compound, method, remark, W_sep [J m-2]
Ga(010) coating on V-terminated V2AlC(0001), ML-r²SCAN+rVV10, this method failed a lab check, 3.70